Output of a DFT surrogate for possibly hypothetical materials (not simulated directly).

Calculations on Yb2MgO4 [Fd-3m] with ML-r2SCAN+rVV10 yield a formation enthalpy of -3.3 eV/atom.